## SrMg$_2$PdBr$_8$ (space group P$\bar{3}$m1)
ML-r²SCAN shifted to the HSE06 gap results
absorption coefficient at 589 nm from direct transitions: 0.0 per μm

## K2Na2CeTe4 (space group C2/m)
ML-r²SCAN+rVV10 shifted to the HSE06 gap results
absorption coefficient at 589 nm from direct transitions: 17.0 per μm

## CsKMg2Sb2 (space group P1)
ML-r²SCAN+rVV10 shifted to the HSE06 gap results
absorption coefficient at 589 nm from direct transitions: 2.7 per μm

## Mg$_2$HfS$_4$ (space group P4$_1$22)
ML-r²SCAN shifted to the HSE06 gap results
absorption coefficient at 589 nm from direct transitions: 0.0 per μm

## Tl$_{10}$Sn$_6$Ge$_4$Te$_9$S$_6$ (space group Cc)
ML-r²SCAN shifted to the HSE06 gap+SOC results
absorption coefficient at 589 nm from direct transitions: 41.5 per μm

## LiNa$_2$TaSe$_4$ (space group P$\bar{4}$2m)
ML-r²SCAN+rVV10 shifted to the HSE06 gap results
absorption coefficient at 589 nm from direct transitions: 0.0 per μm

## Sc$_2$Te$_2$Se (space group R$\bar{3}$m)
ML-r²SCAN shifted to the HSE06 gap results
absorption coefficient at 589 nm from direct transitions: 7.3 per μm

## RbSiNH$_4$F$_{14}$ (space group I$\bar{4}$)
ML-r²SCAN shifted to the HSE06 gap results
absorption coefficient at 589 nm from direct transitions: 0.0 per μm

## CrBr$_2$Cl (space group C2/m)
ML-r²SCAN+U shifted to the HSE06 gap results
absorption coefficient at 589 nm from direct transitions: 0.0 per μm

## Ra$_2$CoF$_6$ (space group R3)
ML-r²SCAN+U shifted to the HSE06 gap results
absorption coefficient at 589 nm from direct transitions: 0.0 per μm

## Ba$_4$TaTl$_2$AsO$_{12}$ (space group P$\bar{1}$)
ML-r²SCAN shifted to the HSE06 gap results
absorption coefficient at 589 nm from direct transitions: 0.1 per μm

## potassium metaphosphate (space group Pnma)
ML-r²SCAN shifted to the HSE06 gap results
absorption coefficient at 589 nm from direct transitions: 0.0 per μm

## CsAg$_2$YF$_6$ (space group R$\bar{3}$)
ML-r²SCAN shifted to the HSE06 gap results
absorption coefficient at 589 nm from direct transitions: 0.0 per μm

## KBiHgTe$_3$ (space group P$\bar{1}$)
ML-r²SCAN shifted to the HSE06 gap+SOC results
absorption coefficient at 589 nm from direct transitions: 33.3 per μm

## PdN$_6$O$_{14}$ (space group P2$_1$/c)
ML-r²SCAN shifted to the HSE06 gap results
absorption coefficient at 589 nm from direct transitions: 0.0 per μm

## calcium titanium oxide (space group P2$_1$/c)
ML-r²SCAN shifted to the HSE06 gap results
absorption coefficient at 589 nm from direct transitions: 0.0 per μm